Estimates from a network trained on simulations for real and hypothetical materials

glassy titanium-tantalum-molybdenum-tungsten (74 at.% Ti, 11 at.% Ta, 11 at.% Mo and 4 at.% W) by ML-r²SCAN (remark: a learned potential made the glass) => density 7.12 g/cm3
germanium-tellurium-selenium glass (32 at.% Ge, 36 at.% Te and 32 at.% Se) by ML-r2SCAN+rVV10 (remark: a learned potential made the glass) => density 4.87 g/cm3
Ti22.4La6.5Ge5.5O65.6 glass by ML-r2SCAN+rVV10 (remark: a learned potential made the glass) => density 4.56 g/cm3
Te19.1Al8.7Ti7O65.2 glass by ML-r2SCAN+rVV10 (remark: a learned potential made the glass) => density 4.71 g/cm3
glassy hafnium-iron-silicon (67 at.% Hf, 11 at.% Fe and 22 at.% Si) by ML-r²SCAN (remark: a learned potential made the glass) => density 12.13 g/cm3
glassy cobalt-zirconium-silicon-boron (77 at.% Co, 8 at.% Zr, 7 at.% Si and 8 at.% B) by ML-r²SCAN (remark: a learned potential made the glass) => density 8.12 g/cm3
amorphous Si60La24Al16 oxynitride with 86% N by ML-r2SCAN+rVV10 (remark: a learned potential made the glass) => density 4.13 g/cm3
lanthanum-selenium-sulfur glass (34 at.% La, 63 at.% Se and 3 at.% S) by ML-r2SCAN+rVV10 (remark: a learned potential made the glass) => density 5.72 g/cm3
amorphous B87Au13 oxynitride with 39% N by ML-r2SCAN+rVV10 (remark: a learned potential made the glass) => density 3.16 g/cm3
scandium-selenium-sulfur glass (27 at.% Sc, 53 at.% Se and 20 at.% S) by ML-r2SCAN+rVV10 (remark: a learned potential made the glass) => density 4.05 g/cm3
Si36.2Ga2.7O30.6N30.6 glass by ML-r2SCAN+rVV10 (remark: a learned potential made the glass) => density 2.87 g/cm3
Zn23.5Si17.7O58.8 glass by ML-r2SCAN+rVV10 (remark: a learned potential made the glass) => density 3.86 g/cm3
In30.2Ga4.5Zn4.1Mg2.5O58.7 glass by ML-r2SCAN+rVV10 (remark: a learned potential made the glass) => density 6.47 g/cm3
Hf29.3Ca6O64.7 glass by ML-r2SCAN+rVV10 (remark: a learned potential made the glass) => density 8.50 g/cm3
Zn13.7Sn12.1In7Si6.2O60.9 glass by ML-r2SCAN+rVV10 (remark: a learned potential made the glass) => density 5.68 g/cm3
amorphous Zr55In35Al10 oxynitride with 46% N by ML-r2SCAN+rVV10 (remark: a learned potential made the glass) => density 5.76 g/cm3
cobalt-tantalum-boron glass (39 at.% Co, 10 at.% Ta and 51 at.% B) by ML-r²SCAN (remark: a learned potential made the glass) => density 8.93 g/cm3
amorphous Si52Al23La19B6 oxynitride with 20% N by ML-r2SCAN+rVV10 (remark: a learned potential made the glass) => density 3.54 g/cm3
B40.2Li10O18.9N30.9 glass by ML-r2SCAN+rVV10 (remark: a learned potential made the glass) => density 2.18 g/cm3
Si22.4B8.4Ba5.9O63.3 glass by ML-r2SCAN+rVV10 (remark: a learned potential made the glass) => density 2.86 g/cm3
glassy iron-chromium-silicon-boron (78 at.% Fe, 4 at.% Cr, 8 at.% Si and 10 at.% B) by ML-r²SCAN (remark: a learned potential made the glass) => density 7.20 g/cm3
amorphous Ta59Hf33Al8 oxide by ML-r2SCAN+rVV10 (remark: a learned potential made the glass) => density 7.92 g/cm3
Zr16.3Al13.2Nb5.2O65.3 glass by ML-r2SCAN+rVV10 (remark: a learned potential made the glass) => density 4.67 g/cm3
germanium-antimony-phosphorus glass (58 at.% Ge, 35 at.% Sb and 7 at.% P) by ML-r2SCAN+rVV10 (remark: a learned potential made the glass) => density 5.55 g/cm3